Machine-learning estimates, not calculations

When Ca on Hf's site next to Ca on Hf's site in monoclinic HfO2 is calculated with ML-HSE06, the E_B (neutral) is 0.58 eV. When migration of interstitial tungsten in SiC (space group P63mc) (4H, charge +2) is calculated with ML-predicted HSE06, the diffusion barrier is 2.79 eV. We ran ML-estimated r2SCAN on La_Ga bound to a nearest-neighbour Ga vacancy, q = -3 in Ga2O3 (space group C2/m) (β-phase) and found that its migration energy is 2.36 eV. When the Sb_Si-Cr_i pair in silicon is calculated with surrogate HSE06, the binding energy in the neutral charge state is 0.08 eV. When a complex of Sb occupying one Cu site and Re substituting for Cu at nearest-neighbour separation in Cu2O (space group Pn-3m) is calculated with surrogate HSE06, the stabilization energy of the pair in Re_Cu(0) + Sb_Cu(0) → Re_Cu–Sb_Cu(0) is 0.34 eV. When the Ag_Ga-Mg_Ga pair in wurtzite GaN (space group P63mc) is calculated with estimated HSE06, the binding energy in the neutral charge state is 0.62 eV. When C at an O site next to a Sn atom occupying a Zr site in monoclinic ZrO2 (space group P21/c) is calculated with surrogate HSE06, the binding energy (positive if they attract) (C_O(-2) + Sn_Zr(0) → C_O–Sn_Zr(-2)) is 0.89 eV. We ran estimated HSE06 on a single Zr atom replacing Al paired with a single Fe atom replacing Al at nearest-neighbour distance in θ-Al2O3 (space group C2/m) (remark: shallow levels aren't counted) and found that its -1/-2 charge-state transition energy above the VBM is 6.25 eV.